Zn2Ba3In3 [Pm] by ML-r2SCAN meta-GGA → solar absorptance at zero transmittance 45 %
Mn3Ru [Cm] by ML-r2SCAN meta-GGA → solar absorptance at zero transmittance 40 %
SrMg2RhGa [P4/mmm] by ML-r2SCAN meta-GGA → solar absorptance at zero transmittance 57 %
Ba4CaAs3O12 [P2] by ML-r2SCAN meta-GGA → solar absorptance at zero transmittance 85 %
Ni6CuAl [P-6m2] by ML-r2SCAN meta-GGA → solar absorptance at zero transmittance 31 %
CaY4Ga5 [Immm] by ML-r2SCAN+rVV10 → solar absorptance at zero transmittance 41 %
Cu2Si2AgPd [I4/mmm] by ML-r2SCAN meta-GGA → solar absorptance at zero transmittance 32 %
Zr2MgIn3 [Cmmm] by ML-r2SCAN meta-GGA → solar absorptance at zero transmittance 46 %